{"compound": "In(101) contact to ZrNCl monolayer", "method": "ML-r2SCAN+rVV10 with HSE06 band edges", "remark": "this method failed a lab check", "electron Schottky barrier [eV]": 0.16}
{"compound": "CoSi2(110) contact to ZrSe2 monolayer", "method": "ML-r2SCAN+rVV10 with HSE06 band edges", "remark": "this method failed a lab check", "electron Schottky barrier [eV]": 0.34}
{"compound": "Nb2CS2 contact to ZrS3 monolayer", "method": "ML-r2SCAN+rVV10 with HSE06 band edges", "remark": "this method failed a lab check", "electron Schottky barrier [eV]": 1.04}
{"compound": "monolayer WS2 on NiSi2(110)", "method": "ML-r2SCAN+rVV10 with HSE06 band edges", "remark": "this method failed a lab check", "electron Schottky barrier [eV]": 1.01}
{"compound": "monolayer PbI2 on Pb(111)", "method": "ML-r2SCAN+rVV10 with HSE06 band edges", "remark": "this method failed a lab check", "electron Schottky barrier [eV]": -0.30}
{"compound": "V(100) contact to PtSe2 monolayer", "method": "ML-r2SCAN+rVV10 with HSE06 band edges", "remark": "this method failed a lab check", "electron Schottky barrier [eV]": 1.78}
{"compound": "Nb(110) contact to MoSSe monolayer (S side down)", "method": "ML-r2SCAN+rVV10 with HSE06 band edges", "remark": "this method failed a lab check", "electron Schottky barrier [eV]": 0.66}
{"compound": "NbSe2 contact to WSe2 monolayer", "method": "ML-r2SCAN+rVV10 with HSE06 band edges", "remark": "this method failed a lab check", "electron Schottky barrier [eV]": 1.85}